Machine-learning estimates, not calculations

estimated r²SCAN+rVV10 predicts that Pb(001) deposited on IrO2(110) (remark: this method has passed no lab check, and failed one on pairs that react) has a work of separation of 1.75 J/m².
estimated r²SCAN+rVV10 predicts that P213 PdGa(111)/P6/mmm TiB2(0001) has a work of separation of 4.26 J/m².
estimated r²SCAN+rVV10 gives P4/mmm CoPt(001)/Fd-3m NdPt2(110) a work of separation of 3.93 J/m².
estimated r²SCAN+rVV10 predicts that P63/mcm Zr5Si3(10-10)/P63/mmc Zr2InN(0001) has a work of separation of 3.92 J/m².
estimated r²SCAN+rVV10 predicts that Fe(110) deposited on CoSi(001) (remark: this method has passed no lab check, and failed one on pairs that react) has a work of separation of 3.75 J/m².
estimated r²SCAN+rVV10 gives P63/mmc Ta2AlC(0001)/I4/mcm Ta2Si(101) a work of separation of 4.78 J/m².
estimated r²SCAN+rVV10 predicts that Ca(111) on ZrSiO4(101) (zircon structure) (remark: this method failed a lab check: a work of adhesion's change between two substrates) has a work of separation of 1.66 J/m².
estimated r²SCAN+rVV10 predicts that P63/mmc RhTe(10-10) on Pnma Sr3GeO(100) (remark: this method failed a lab check: work of separation) has a work of separation of 1.3 J/m².
estimated r²SCAN+rVV10 gives Cmcm BaPd(010) on F-43m YPtSb(110) (remark: this method failed a lab check: work of separation) a work of separation of 1.26 J/m².
estimated r²SCAN+rVV10 predicts that Pm-3m CoAl(110)/Immm Na2PtO2(010) (remark: this method failed a lab check: work of separation) has a work of separation of 1.3 J/m².
estimated r²SCAN+rVV10 gives Cmmm Ta5B6(010)/Pnma Pt2Ge3(100) a work of separation of 4.04 J/m².
estimated r²SCAN+rVV10 gives P63/mmc PtSb(10-10) on Fm-3m Co2MnGa(100) a work of separation of 2.6 J/m².